ML estimates for real and hypothetical materials (not first-principles results)

ML-r2SCAN with HSE06's shift predicts that Al₀.₆₇Sc₀.₂₅Ba₀.₀₈O₁.₄₆ glass (remark: a learned potential made the glass; this method failed a lab check) has an estimated Tauc bandgap Eg of 5.85 eV. ML-r2SCAN with HSE06's shift gives Se₀.₃₆In₀.₃₂As₀.₁₇Sb₀.₁₅ glass (remark: a learned potential made the glass; this method failed a lab check) an estimated Tauc bandgap Eg of 0.56 eV. ML-r2SCAN with HSE06's shift predicts that In₀.₅₃Ge₀.₄₂S₀.₀₅ glass (remark: a learned potential made the glass; this method failed a lab check) has an estimated Tauc bandgap Eg of 0.27 eV. ML-r2SCAN with HSE06's shift gives amorphous Sn7Te93 (remark: a learned potential made the glass; this method failed a lab check) an estimated Tauc bandgap Eg of 0.34 eV.